Estimated by a model fitted to DFT

baddeleyite-type hafnium(IV) oxide, Fe interstitial defect neighboring an Al atom occupying a Hf lattice site by ML-predicted hybrid DFT (HSE06) → binding energy for neutral defects (energy released on pairing) 3.86 eV